Estimated by a model fitted to DFT

{"compound": "RuAl(110) on TeO2(101) (paratellurite structure)", "method": "ML-estimated r²SCAN+rVV10", "remark": "this method failed a lab check: a work of adhesion's change between two substrates", "interfacial cleavage energy [J m⁻²]": 1.25}
{"compound": "Pm-3m FeCo(110)/I4/mmm Bi2O2Te(103) interface", "method": "ML-estimated r²SCAN+rVV10", "remark": "this method failed a lab check: work of separation", "work of separation (WoS) [J m⁻²]": 2.01}
{"compound": "Fm-3m ScAs(100)/P4/nmm LaOF(001) interface", "method": "ML-estimated r²SCAN+rVV10", "remark": "this method failed a lab check: work of separation", "work of separation (WoS) [J m⁻²]": 1.7}
{"compound": "Fm-3m InTe(111)/Pmn21 Cu2HgSiS4(010) interface", "method": "ML-estimated r²SCAN+rVV10", "remark": "this method failed a lab check: work of separation", "work of separation (WoS) [J m⁻²]": 0.38}
{"compound": "Pm-3n Nb3Te(110)/Fd-3m Y2Ti2O7(110) interface", "method": "ML-estimated r²SCAN+rVV10", "remark": "this method failed a lab check: work of separation", "work of separation (WoS) [J m⁻²]": 1.67}
{"compound": "P4/nmm PbClF(001)/Pm-3m KZnF3(110) interface", "method": "ML-estimated r²SCAN+rVV10", "work of separation (WoS) [J m⁻²]": 0.63}
{"compound": "Pm-3n W(110)/F-43m HoNiSb(110) interface", "method": "ML-estimated r²SCAN+rVV10", "remark": "this method failed a lab check: work of separation", "work of separation (WoS) [J m⁻²]": 3.24}
{"compound": "C2/c Cu6Sn5(100)/R-3m BaGeF6(01-12) interface", "method": "ML-estimated r²SCAN+rVV10", "remark": "this method failed a lab check: work of separation", "work of separation (WoS) [J m⁻²]": 0.46}
{"compound": "P41212 Ti5Si4(001) on Im-3m Li(100)", "method": "ML-estimated r²SCAN+rVV10", "work of separation (WoS) [J m⁻²]": 1.97}
{"compound": "Pn-3m Cu2O(111) on Fm-3m PbSe(110)", "method": "ML-estimated r²SCAN+rVV10", "work of separation (WoS) [J m⁻²]": 0.94}
{"compound": "P63/mmc Ru(10-11)/R-3m MoB2(10-11) interface", "method": "ML-estimated r²SCAN+rVV10", "work of separation (WoS) [J m⁻²]": 5.48}
{"compound": "P-6m2 TaN(10-11)/P21/m TiS3(001) interface", "method": "ML-estimated r²SCAN+rVV10", "remark": "this method failed a lab check: work of separation", "work of separation (WoS) [J m⁻²]": 3.49}
{"compound": "P42/nmc Nb4O5(100)/R-3c Ni3C(01-12) interface", "method": "ML-estimated r²SCAN+rVV10", "work of separation (WoS) [J m⁻²]": 4}
{"compound": "I4/mmm In(110)/C2/m NbTe2(20-1) interface", "method": "ML-estimated r²SCAN+rVV10", "work of separation (WoS) [J m⁻²]": 0.61}
{"compound": "I4/mmm TiAl3(001)/I-4 ZnAl2Se4(001) interface", "method": "ML-estimated r²SCAN+rVV10", "remark": "this method failed a lab check: work of separation", "work of separation (WoS) [J m⁻²]": 1.79}
{"compound": "Pm-3m Ca3SnO(110)/P42/mnm GeO2(110) interface", "method": "ML-estimated r²SCAN+rVV10", "work of separation (WoS) [J m⁻²]": 1.34}